ML estimates for materials that may not exist (not first-principles results):

When CaCo2Ga3Al6 in Cmmm is calculated with ML-r²SCAN, the Drude plasma energy ħΩ_p is 3.9 eV. We ran ML-r²SCAN on AgAlCdSe3 in I-42d, #122 and found that its r2SCAN electronic dielectric constant is 6.2. We ran ML-r2SCAN+rVV10 on Ba3HgSb2Tl2 in P4mm, #99 and found that its incompressibility is 32 GPa. We ran ML-HSE06 on N_S in As2S2Se in P2_1/c, #14 (remark: further charges may be stable) and found that its (+/0) charge transition level above the VBM is 0.2 eV. We ran ML-r2SCAN+rVV10 with HSE06 band edges on a P-3m1 CaMg2As2(0001)/P3_121 Te(10-10) stack and found that its valence band lineup (CaMg2As2 measured from Te) is 0.0 eV. When a Zr6FeAl2 contact to 4H-SiC(0001) is calculated with ML-r2SCAN with HSE06 band edges (remark: this method failed a lab check), the barrier height Φ_Bn is 0.9 eV. When a Sc0.7Mg0.3O1.35/GaN stack is calculated with ML-r2SCAN with hybrid band edges (remark: a learned potential made the glass; this method failed a lab check), the conduction-band offset ΔE_c (Sc0.7Mg0.3O1.35 relative to GaN) is 1.7 eV. We ran ML-r2SCAN+U on Bi2MgO6W in P2_1/c, #14 and found that its E_f is -1.9 eV per atom.